Estimates for ideal, clean interfaces

1. RuAl(110)–rutile-structured SiO2(110) interface: ML-predicted r2SCAN+rVV10 (remark: this method failed a lab check: a work of adhesion's change between two substrates) interface separation energy 0.99 J/m^2
2. PtIn2(111)/Ru5Si3(110) junction: ML-predicted r2SCAN+rVV10 work of separation per unit area 2.63 J/m^2
3. PbTe(100)/cubic GaN(110) junction: ML-predicted r2SCAN+rVV10 work of separation per unit area 1 J/m^2
4. 4H SiC(11-20)/Cs2S(100) junction: ML-predicted r2SCAN+rVV10 work of separation per unit area 0.56 J/m^2
5. HfIr3(111)/tetragonal MoO2(101) junction: ML-predicted r2SCAN+rVV10 work of separation per unit area 3.39 J/m^2
6. Ti2Se(110)/Fe(111) junction: ML-predicted r2SCAN+rVV10 work of separation per unit area 4.24 J/m^2
7. Mn2Au(001)/La2Sn2O7(100) junction: ML-predicted r2SCAN+rVV10 (remark: this method failed a lab check: work of separation) work of separation per unit area 2.65 J/m^2
8. Nb2Se3(10-1)/Ni2In3(01-11) junction: ML-predicted r2SCAN+rVV10 work of separation per unit area 0.85 J/m^2
9. Fm-3m Li2Se(110) on Cmcm KCuO2(110): ML-predicted r2SCAN+rVV10 work of separation per unit area 0.56 J/m^2
10. I41/amd Sn(101) on P21/m HfTe3(001): ML-predicted r2SCAN+rVV10 work of separation per unit area 0.64 J/m^2
11. Ce(111)–LiAlO2(100) interface: ML-predicted r2SCAN+rVV10 (remark: this method failed a lab check: a work of adhesion's change between two substrates) interface separation energy 0.63 J/m^2
12. Ir2Si(001)/HoMg(100) junction: ML-predicted r2SCAN+rVV10 work of separation per unit area 4.1 J/m^2
13. PtO2(100)/SrMg2N2(0001) junction: ML-predicted r2SCAN+rVV10 work of separation per unit area 2.45 J/m^2
14. I4/mmm Sr2TiO4(001) on I-42m Cu2CdSnS4(001): ML-predicted r2SCAN+rVV10 work of separation per unit area 0.81 J/m^2
15. MoC(11-20)/trigonal Si3N4(10-10) junction: ML-predicted r2SCAN+rVV10 (remark: this method failed a lab check: work of separation) work of separation per unit area 2.59 J/m^2
16. NiSi(111)/K2HgO2(110) junction: ML-predicted r2SCAN+rVV10 (remark: this method failed a lab check: work of separation) work of separation per unit area 1.24 J/m^2
17. CaO(100)/LaNbO4(110) junction: ML-predicted r2SCAN+rVV10 work of separation per unit area 0.81 J/m^2
18. VH2(111)/KAlF4(102) junction: ML-predicted r2SCAN+rVV10 (remark: this method failed a lab check: work of separation) work of separation per unit area 0.35 J/m^2
19. Fm-3m HfB12(110) on R3m GeTe(11-20): ML-predicted r2SCAN+rVV10 (remark: this method failed a lab check: work of separation) work of separation per unit area 1.72 J/m^2
20. TlBr(110)/tetragonal PbTiO3(100) junction: ML-predicted r2SCAN+rVV10 work of separation per unit area 0.68 J/m^2
21. Pt2Si(112)/XeF4(10-2) junction: ML-predicted r2SCAN+rVV10 (remark: this method failed a lab check: work of separation) work of separation per unit area 2.34 J/m^2
22. B6As(10-11)/CaCN2(01-12) junction: ML-predicted r2SCAN+rVV10 work of separation per unit area 1.15 J/m^2
23. P21/m HfSe3(001) on I41/a BaWO4(001): ML-predicted r2SCAN+rVV10 work of separation per unit area 0.27 J/m^2
24. PdGe(101)/SiO2(110) (I-42d) junction: ML-predicted r2SCAN+rVV10 (remark: this method failed a lab check: work of separation) work of separation per unit area 1.24 J/m^2